| Compound | Space group | Method | Remark | Estimated E_g^SOC [eV] |
|---|---|---|---|---|
| K2Au2SnS4 | P-1 | ML-HSE06 | - | 2.70 |
| Y2WO6 | I-42m | ML-HSE06 | - | 5.27 |
| SrCa4S5 | C2/m | ML-HSE06 | - | 3.36 |
| HfZr3Te2P4O2 | P4mm | ML-r2SCAN | - | 0.00 |
| Lu2Pd3W11O32 | Fddd | ML-r²SCAN+U+rVV10 | - | 0.61 |
| RbMnO2(SO4) | P212121 | ML-HSE06 | - | 2.37 |
| CuSnTeO6 | P-31c | ML-HSE06 | - | 2.95 |
| Zr4RuBi2 | I4/mcm | ML-r2SCAN | - | 0.00 |
| RbSmGa2Ag2C2O10 | C2/c | ML-r2SCAN | 4f levels left out | 2.62 |
| Ge14H6F8Pt | C2 | ML-HSE06 | - | 2.30 |
| CuTa3O8 | Fmmm | ML-HSE06 | - | 2.17 |
| MnIr7C4 | Amm2 | ML-r2SCAN | - | 0.00 |